Predictions of a model fitted to DFT for materials that may not exist (not first-principles results)

[ML-r²SCAN] tetragonal NaCaFe7As7Pd34Pt7 (#123): resistivity–mean free path product (ρλ) = 24.0 ×10⁻¹⁶ Ω m²
[ML-r²SCAN] Y4BSb3 (Imm2): resistivity–mean free path product (ρλ) = 45.5 ×10⁻¹⁶ Ω m²
[ML-r²SCAN] tetragonal Sr9Sc6NiAu6 (#139): resistivity–mean free path product (ρλ) = 35.1 ×10⁻¹⁶ Ω m²
[ML-r²SCAN] trigonal Hf3TaCr3Fe5 (#157): resistivity–mean free path product (ρλ) = 24.0 ×10⁻¹⁶ Ω m²
[ML-r²SCAN] orthorhombic Li8AlN4 (#31): resistivity–mean free path product (ρλ) = 48.0 ×10⁻¹⁶ Ω m²
[ML-r²SCAN] triclinic WHf3 (#1): resistivity–mean free path product (ρλ) = 22.3 ×10⁻¹⁶ Ω m²
[ML-r²SCAN] hexagonal W2In (#194): resistivity–mean free path product (ρλ) = 12.4 ×10⁻¹⁶ Ω m²
[ML-r²SCAN] triclinic Mn2MoTe4 (#2): resistivity–mean free path product (ρλ) = 134 ×10⁻¹⁶ Ω m²
[ML-r²SCAN] La2Ga4Ni2Ir4Rh (P4mm): resistivity–mean free path product (ρλ) = 19.3 ×10⁻¹⁶ Ω m²
[ML-r²SCAN] monoclinic Sc6SiI3Se2 (#12): resistivity–mean free path product (ρλ) = 26.3 ×10⁻¹⁶ Ω m²
[ML-r²SCAN] V2Ga5 (C2/c): resistivity–mean free path product (ρλ) = 37.7 ×10⁻¹⁶ Ω m²
[ML-r²SCAN] orthorhombic Pt2Zr (#69): resistivity–mean free path product (ρλ) = 13.1 ×10⁻¹⁶ Ω m²
[ML-r²SCAN] tetragonal TiAuIn2 (#123): resistivity–mean free path product (ρλ) = 18.4 ×10⁻¹⁶ Ω m²
[ML-r²SCAN] La2YbMnFe3Ge6 (Amm2): resistivity–mean free path product (ρλ) = 36.2 ×10⁻¹⁶ Ω m²
[ML-r²SCAN] LaNi4B (P6/mmm): resistivity–mean free path product (ρλ) = 18.4 ×10⁻¹⁶ Ω m²
[ML-r²SCAN] orthorhombic Ti4InCu4Pt4Rh3 (#44): resistivity–mean free path product (ρλ) = 23.3 ×10⁻¹⁶ Ω m²
[ML-r²SCAN] orthorhombic Sb6GaBi2 (#74): resistivity–mean free path product (ρλ) = 21.3 ×10⁻¹⁶ Ω m²
[ML-r²SCAN] tetragonal Nb5Mo4Pd (#123): resistivity–mean free path product (ρλ) = 10.9 ×10⁻¹⁶ Ω m²
[ML-r²SCAN] tetragonal La5Ni2Si (#140): resistivity–mean free path product (ρλ) = 26.2 ×10⁻¹⁶ Ω m²
[ML-r²SCAN] Ba14HfGe13B4 (F-43m): resistivity–mean free path product (ρλ) = 106 ×10⁻¹⁶ Ω m²
[ML-r²SCAN] tetragonal Ta2Ni9Ge (#123): resistivity–mean free path product (ρλ) = 22.9 ×10⁻¹⁶ Ω m²
[ML-r²SCAN] cubic InPdPtZn (#216): resistivity–mean free path product (ρλ) = 8.2 ×10⁻¹⁶ Ω m²
[ML-r²SCAN] trigonal TaV7Mo21Rh3 (#147): resistivity–mean free path product (ρλ) = 12.3 ×10⁻¹⁶ Ω m²
[ML-r²SCAN] tetragonal GaCu4RhSi2 (#123): resistivity–mean free path product (ρλ) = 11.2 ×10⁻¹⁶ Ω m²